Machine-learning estimates, not calculations

PbSe(110) on La2Hf2O7(110) by ML-predicted r²SCAN+rVV10 -> work of separation per unit area 0.49 J/m²